Estimated by a model fitted to DFT

When Zr on La's site next to interstitial Na in hexagonal La2O3 (P-3m1) is calculated with surrogate HSE06, the pairing energy (> 0 is attractive) for Zr_La⁺¹ + Na_i⁺¹ -> (Zr_La-Na_i)⁺² is 0.28 eV.
When palladium on a lattice site neighboring the iron interstitial (Pd_Si–Fe_i) in elemental silicon (Si) is calculated with ML-HSE06 (remark: shallow levels aren't counted), the (+1/0) defect level below the bottom of the conduction band is 0.68 eV.